Calculated results with some random noise added

{"compound": "monoclinic HfO2", "system": "zirconium at a hafnium site paired with a V_O vacancy", "method": "approximate HSE06", "association energy for Zr_Hf(0) + v_O(+1) → Zr_Hf–v_O(+1) [eV]": 0.07}
{"compound": "HfZrO4", "space_group": "Pc", "system": "Sc on Hf's site next to Sr on Hf's site, an ordered alloy", "method": "approximate HSE06", "remark": "the host may rearrange around Sc_Hf–Sr_Hf(+1); the host may rearrange around Sr_Hf(+1)", "association energy for Sc_Hf(0) + Sr_Hf(+1) → Sc_Hf–Sr_Hf(+1) [eV]": 0.6}
{"compound": "4H-SiC", "system": "O_i interstitial", "method": "approximate HSE06", "thermodynamic 0/-2 level above the valence band [eV]": 2.99}
{"compound": "GaN", "space_group": "P63mc", "system": "Sc_Ga + V_Ga complex with charge -3, wurtzite", "method": "approximate HSE06", "energy barrier for diffusion (excluding formation) (within the (0 0 1) plane) [eV]": 2.33}
{"compound": "diamond cubic Si", "system": "complex of interstitial Mn and Ga occupying one Si site at nearest-neighbour separation", "method": "approximate HSE06", "E_B (neutral) [eV]": 1.05}
{"compound": "α-quartz SiO2", "system": "Sn on Si's site next to interstitial H", "method": "approximate HSE06", "CBM-referenced depth of ε(0/-1) [eV]": 3.41}